Estimated by a model fitted to DFT

ML-predicted r2SCAN+rVV10 predicts that the FePt (101)/NiSi (011) interface has a separation work of 3.13 J/m².